Calculated results with some random noise added

[approximate HSE06] c-In2O3, Ga on In's site next to interstitial H: binding energy (positive if they attract) (between neutral defects) = 0.32 eV
[approximate HSE06] 4H-SiC, extra, interstitial O atom: +1/0 thermodynamic level (from VBM) = 0.38 eV
[approximate HSE06] monoclinic ZrO2, diffusing W interstitials with charge +6 (remark: r2SCAN's barrier changed by -0.81 eV from the smaller supercell to the larger, so it may not be converged in the cell's size; The r2SCAN search in 96 sites also met a path whose top is at only about 2.0 eV): migration barrier (along [1 0 1]) = 2.1 eV
[approximate r2SCAN] HfO2 in P21/c, vacancy-assisted S on O sites (with V_O), q = +2, monoclinic: migration energy (within the (1 0 0) plane) = 2.83 eV
[approximate r2SCAN] HfSiO4 in I41/amd, mobile interstitial Ge with charge +4, zircon-type (remark: r2SCAN's barrier changed by +0.46 eV from the smaller supercell to the larger, so it may not be converged in the cell's size): migration energy (along [0 0 1]) = 1.36 eV
[approximate r2SCAN] CaF2 in Fm-3m, Si on the Ca site paired with a Ca vacancy carrying total charge 0, fluorite-type: kinetic barrier to long-range diffusion (in all three dimensions) = 1.48 eV
[approximate HSE06] Hf0.5Zr0.5O2 in hafnia's polar orthorhombic form, with Hf and Zr in alternate (001) planes, O vacancy beside Ga in place of one Hf atom: neutral complex dissociation energy = 3.54 eV
[approximate HSE06] silicon, Al_Si-Cr_i pair: fixed-charge binding energy (q = 0) = 0.64 eV